Throughout this document, values are a machine-learned model's estimates of what the named functional would produce, not calculations or measurements. Some random noise has been added.

Surrogate HSE06 puts the defect-pair binding energy (all species neutral, positive for attraction) for one Ti atom in place of a host Ge atom as a nearest neighbour of a single Ru atom replacing Ge in Ge at about 0.9 eV.
With exchange and correlation described by surrogate HSE06, the capture energy (drop in energy on adding one neutral interstitial to the neutral cluster) for interstitial F added to the vacancy-dopant cluster As2V in silicon is 2.82 eV.
Note on the defect in Si (Fd-3m) made by adding the Ta_i defect to the vacancy-dopant cluster P2V (remark: all defects neutral): incremental interstitial binding energy with surrogate HSE06 is 2.9 eV.
The attachment energy (one extra neutral interstitial joining a neutral cluster, positive if bound) for an interstitial Pd atom attached to the dopant-decorated vacancy Mg2V in Si, according to surrogate HSE06, is 2.38 eV.
Surrogate r2SCAN+rVV10 impurity-modified work of separation for Au(001) deposited over H at an areal density of 10.2 nm^-2 on rutile-type IrO2(101) (remark: this method has passed no lab check, and failed one on pairs that react): about 0.60 J/m2.
Turning to TiN(001) on baddeleyite-type HfO2(111) with 2.1e14 atoms/cm² of H trapped beneath the film (remark: not checked against measurements), the surrogate r2SCAN work of separation after relaxation amounts to about 0.5 J/m².
[surrogate HSE06] The complex binding energy (sum of the two neutral formation energies minus that of the neutral pair) for a single Ni interstitial in the first coordination shell of Ru at a site normally held by Ge in SiGe (F-43m) is 1.0 eV.
The short answer is that the surrogate HSE06 incremental interstitial binding energy for the vacancy-dopant cluster Al3V in germanium after capturing interstitial Mn (remark: all defects neutral) is about 2.6 eV.
The table lists the surrogate HSE06 neutral complex binding energy for the 1NN complex of Fe at an interstitial site with the Ta_Ge substitutional defect in SiGe, ordered as zinc blende (the real alloy is random) as 1.1 eV.
Method: surrogate HSE06; property: pairwise binding energy; structure: the W-on-Si substitution adjacent to the V_Si defect in SiGe, ordered as zinc blende (the real alloy is random) (remark: all defects neutral); value: about 2.04 eV.
Density functional theory with surrogate r2SCAN+rVV10 puts the relaxed adhesion energy (work per area to split the interface, minimized over which surface keeps the impurity) for W(110) in contact with rock salt-type HfC(001) across an interface containing Ti impurities at 8.2e14 cm⁻² (remark: this method has passed no lab check, and failed one on pairs that react) at 3.2 J/m².
Estimated bulk-to-interface segregation energy for one Pt atom in an interstitial position at the amorphous TiO2/Si(001) interface (remark: an idealized interface; a learned potential made the glass) (surrogate r2SCAN): about -1.9 eV.
Surrogate r2SCAN puts the relaxed separation work (lower of the values for leaving the impurity on the film or on the substrate) for Y(0001) on tetragonal zirconia-type ZrO2(001) with 7.7e14 atoms/cm² of Ti trapped beneath the film (remark: not checked against measurements) at 2.0 J/m2.
The surrogate HSE06 prediction for the defect-defect binding energy of the Mn_W substitutional defect adjacent to the Co_i defect in WSe2 (P63/mmc) (remark: all defects neutral) is 1.4 eV.
